Surrogate-model predictions

* bixbyite indium sesquioxide, substitutional Zr on the In site complexed with substitutional Sc on the In site (Zr_In–Sc_In): ML-hybrid DFT (HSE06) binding energy Eb (positive means attraction) for (Sc_In-Zr_In)^{+1} from Sc_In^{0} + Zr_In^{+1} 0.08 eV
* wurtzite zinc(II) oxide, interstitial Na atom complexed with substitutional C on the O site (Na_i–C_O): ML-estimated hybrid DFT (HSE06) binding energy Eb (positive means attraction) for (C_O-Na_i)^{+1} from C_O^{0} + Na_i^{+1} 0.2 eV
* quartz (silicon dioxide) (P3_221), interstitial Fe atom complexed with substitutional Sb on the Si site (Fe_i–Sb_Si): surrogate hybrid DFT (HSE06) binding energy Eb (positive means attraction) for neutral defects 1.71 eV
* cubic diamond (carbon), interstitial Cl atom complexed with a substitutional In impurity (Cl_i–In_C): ML-hybrid DFT (HSE06) binding energy Eb (positive means attraction) for neutral defects 3.76 eV
* ordered Hf0.5Zr0.5O2 (Pc), substitutional Si on the Hf site complexed with substitutional Se on the O site (Si_Hf–Se_O), ordered alloy: surrogate hybrid DFT (HSE06) binding energy Eb (positive means attraction) for (Se_O-Si_Hf)^{+6} from Se_O^{+6} + Si_Hf^{0} 2.94 eV
* wurtzite beryllia, substitutional Mg on the Be site complexed with substitutional Hf on the Be site (Mg_Be–Hf_Be): estimated hybrid DFT (HSE06) binding energy Eb (positive means attraction) for (Hf_Be-Mg_Be)^{+1} from Hf_Be^{+1} + Mg_Be^{0} 0.38 eV
* h-boron nitride (P6_3/mmc), substitutional Hf on the B site complexed with substitutional Ga on the N site (Hf_B–Ga_N): ML-hybrid DFT (HSE06) binding energy Eb (positive means attraction) for (Ga_N-Hf_B)^{+3} from Ga_N^{+2} + Hf_B^{+1} 0.58 eV
* θ-aluminium oxide, substitutional W on the Al site complexed with substitutional Ti on the Al site (W_Al–Ti_Al): estimated hybrid DFT (HSE06) binding energy Eb (positive means attraction) for (Ti_Al-W_Al)^{+2} from Ti_Al^{+1} + W_Al^{+1} -0.39 eV
* HfSiO4 (I41/amd), Al on Si's site next to S on O's site: ML-hybrid DFT (HSE06) binding energy Eb (positive means attraction) for (Al_Si-S_O)^{+3} from Al_Si^{-1} + S_O^{+4} 2.71 eV
* baddeleyite (zirconium oxide), interstitial N atom complexed with substitutional Hf on the Zr site (N_i–Hf_Zr): ML-hybrid DFT (HSE06) binding energy Eb (positive means attraction) for Fermi level at the host's own trapped hole's level 0.18 eV
* monoclinic HfO2 (P21/c), N on O's site next to interstitial N: ML-hybrid DFT (HSE06) binding energy Eb (positive means attraction) for n-type limit, EF = Ec -0.56 eV
* monoclinic gallia, Ga self-interstitial complexed with an O monovacancy (Ga_i–V_O): estimated hybrid DFT (HSE06) binding energy Eb (positive means attraction) for neutral defects 1.12 eV
* rhombohedral lanthanum aluminum oxide, La-on-O antisite complexed with substitutional B on the Al site (La_O–B_Al): surrogate hybrid DFT (HSE06) binding energy Eb (positive means attraction) for (B_Al-La_O)^{0} from B_Al^{0} + La_O^{0} 1.71 eV
* A-lanthanum(III) oxide, interstitial Li atom complexed with substitutional Be on the La site (Li_i–Be_La): ML-predicted hybrid DFT (HSE06) binding energy Eb (positive means attraction) for (Be_La-Li_i)^{+2} from Be_La^{+1} + Li_i^{+1} 0.69 eV
* diamond cubic silicon, interstitial Fe atom complexed with a substitutional Pt impurity (Fe_i–Pt_Si): ML-hybrid DFT (HSE06) binding energy Eb (positive means attraction) for n-type limit, EF = Ec 0.91 eV
* beta-silicon nitride (P6_3/m), substitutional Ta on the Si site complexed with substitutional Ca on the Si site (Ta_Si–Ca_Si): ML-hybrid DFT (HSE06) binding energy Eb (positive means attraction) for neutral defects 3.68 eV
* zinc-blende SiGe (F-43m), S on Si's site next to interstitial H, an ordered alloy: ML-estimated hybrid DFT (HSE06) binding energy Eb (positive means attraction) for (S_Si-H_i)^{+1} from S_Si^{+2} + H_i^{-1} 1.22 eV
* 2H-aluminum nitride, substitutional Ni on the Al site complexed with substitutional Ga on the Al site (Ni_Al–Ga_Al): ML-predicted hybrid DFT (HSE06) binding energy Eb (positive means attraction) for (Ga_Al-Ni_Al)^{-2} from Ga_Al^{0} + Ni_Al^{-2} -0.06 eV
* Si2N2O (Cmc21), Ga on Si's site next to S on O's site: ML-predicted hybrid DFT (HSE06) binding energy Eb (positive means attraction) for (Ga_Si-S_O)^{0} from Ga_Si^{-1} + S_O^{+1} 1.48 eV
* sphalerite zinc telluride, Te monovacancy complexed with substitutional Mo on the Zn site (V_Te–Mo_Zn): ML-estimated hybrid DFT (HSE06) binding energy Eb (positive means attraction) for (Mo_Zn-V_Te)^{+2} from Mo_Zn^{0} + V_Te^{+2} 0.34 eV
* cubic yttrium(III) oxide (Ia-3), interstitial F atom complexed with substitutional W on the Y site (F_i–W_Y): surrogate hybrid DFT (HSE06) binding energy Eb (positive means attraction) for (W_Y-F_i)^{+2} from W_Y^{+3} + F_i^{-1} 1.22 eV
* zinc-blende gallium(III) arsenide (F-43m), substitutional Mg on the Ga site complexed with substitutional Cd on the Ga site (Mg_Ga–Cd_Ga): ML-predicted hybrid DFT (HSE06) binding energy Eb (positive means attraction) for neutral defects 0.01 eV
* wurtzite gallium(III) nitride (P6_3mc), substitutional Sc on the Ga site complexed with substitutional Ca on the Ga site (Sc_Ga–Ca_Ga): surrogate hybrid DFT (HSE06) binding energy Eb (positive means attraction) for EF = Ev + Eg/2 0 eV
* rutile SnO2 (P42/mnm), Si on Sn's site next to interstitial N: estimated hybrid DFT (HSE06) binding energy Eb (positive means attraction) for n-type limit, EF = Ec 0.68 eV